- Ru in an hcp Co matrix (T = 550 K): ML-r2SCAN grain boundary segregation free energy -0.2 eV